Estimates, from a fitted model

Each compound, then its ML-estimated volume per atom [Å³/atom]
MgRe<sub>2</sub>O<sub>4</sub> = 11.6
Zn<sub>0.08</sub>Mg<sub>0.92</sub>VO<sub>5.5</sub>H<sub>4</sub> = 9.8
NaSi<sub>2</sub>H<sub>6</sub>PSO<sub>3</sub> = 13.6
YCuSrTe3 (yttrium copper strontium telluride) = 29
SrSSe<sub>2</sub>O<sub>8</sub> = 14.5
Ca<sub>4</sub>Nb<sub>2</sub>O<sub>9</sub> = 12.8
BiPrTe (P4/nmm) = 31
K<sub>3</sub>Sn<sub>6</sub>ICl<sub>18</sub> = 29